CuNiHfO4 (copper nickel hafnium oxide) (Pc)
functional: ML-r2SCAN+U
VB1–VB2 splitting in the spin channel of the VBM: 0.020 eV

B24H24CuIn6O8S2 (P-1)
functional: ML-r2SCAN+rVV10
VB1–VB2 splitting in the spin channel of the VBM: 0.317 eV